crystal & symmetry & case & functional & remark & result \\
\hline
Ca$_{3}$Ga$_{25}$Ge$_{8}$ & C2/m & - & ML-DFT-r2SCAN & - & bulk resistivity at room temperature 60 uOhm cm \\
LiSnBO$_{3}$ & P6$_{3}$ & - & ML-DFT-HSE06 & without LO-TO splitting & highest-frequency Γ mode without LO–TO splitting 1313 cm⁻¹ \\
Ni$_{2}$Ge & Pnma & neutral nickel-site vacancy (V$_\text{Ni}$), Ni-rich & ML-DFT-r2SCAN & - & defect formation energy 0.47 eV \\
Ag3B5P4S6O12 & C2/c & - & ML-DFT-r2SCAN & - & estimated E$_{g}$ 2.80 eV \\
PdMg$_{2}$F$_{8}$ & Pnma & pair of Mg_Pd and Pd_Mg antisite defects, charge: 0 & ML-DFT-r2SCAN & - & defect formation energy E$_{form}$ of a closely spaced antisite pair 1.87 eV \\
BeGa2HfN4 & Pc & - & ML-DD-r2SCANH with spin-orbit coupling & - & estimated E$_{g}$ 4.58 eV \\
ZnTaO$_{3}$(20$\bar{1}$) surface & C2/m & - & ML-r2SCAN+U & - & ionization potential 6.10 eV \\
Pd2Si on InAlAs2(001) & - & - & ML-DFT-r2SCAN & - & interface energy per unit area 0.92 J m⁻² \\
Sc$_{3}$AsS$_{3}$(411) surface & I4$_{1}$32 & - & ML-DFT-r2SCAN & - & specific surface energy 0.72 J m⁻² \\
Be3AlPSe3 & Pmn21 & - & ML-HSEsol & without LO-TO splitting & highest-frequency Γ mode without LO–TO splitting 608 cm⁻¹ \\
HfIr(101) surface & P4/mmm & - & ML-DFT-r2SCAN & - & specific surface energy 1.71 J m⁻² \\
Ni$_{5}$Ir$_{2}$S$_{3}$O$_{15}$ & I4/m & - & ML-r2SCAN+U & - & ΔE$_{f}$ -1.17 eV atom⁻¹ \\
Na$_{4}$UW$_{4}$O$_{16}$(101) surface & I4$_{1}$/a & - & ML-DFT-r2SCAN & - & specific surface energy 0.50 J m⁻² \\
Zr2Al3Os & R-3 & (0001) surface & ML-DFT-r2SCAN & - & specific surface energy 1.93 J m⁻² \\
Al$_{3}$Mg gate electrode on a-ZrO$_{2}$ & - & - & ML-DFT-r2SCAN & a learned potential made the glass & unrelaxed work of separation 2.03 J m⁻² \\
CrB$_{2}$/Si (111) Schottky junction, with segregated La & - & - & ML-DFT-r2SCAN & - & interface energy per unit area 0.81 J m⁻² \\
RbYVBr6 & P-31c & at 300 K & ML-r2SCAN+U+rVV10 & - & lattice thermal conductivity κ$_{pure}$ of isotopically pure material 0.78 W/(m K) \\
LaAl$_{2}$Co$_{5}$PC$_{2}$ & P4mm & - & ML-DFT-r2SCAN & - & B$_{0}$ 170 GPa \\
Rb$_{4}$Li$_{3}$CuSe$_{2}$S$_{2}$(011) surface & P$\bar{1}$ & - & ML-DFT-PBEsol & - & specific surface energy 0.26 J m⁻² \\
Na$_{4}$Cu$_{6}$O$_{5}$ & P31c & - & ML-r2SCAN+U & - & rigidity modulus 15.5 GPa \\
PtTe (0001) contact on Ca$_{2}$PI (0001) & - & - & ML-r2SCAN+rVV10 with HSE06 band edges & this method failed a lab check & n-type SBH 1.43 eV \\
Ca$_{4}$Sc$_{3}$Cu$_{2}$ & C2/m & - & ML-DFT-r2SCAN & - & ΔE$_{f}$ 0.02 eV atom⁻¹ \\
Li2PaF7 & C2/c & - & ML-DFT-r2SCAN & - & effective hole mass 9.7 mₑ \\
glassy Si$_{25.5}$Y$_{4.9}$Al$_{4.5}$O$_{65.1}$ & - & - & ML-DFT-HSE06 & a learned potential made the glass & estimated E$_{g}$ including tail states 5.94 eV \\